Q: What does ML-r2SCAN+rVV10 with HSE06 band edges give for Pm-3m SrHg(110) on F-43m ZnTe(110) (remark: this method failed a lab check)?
A: The electron barrier is 1.01 eV.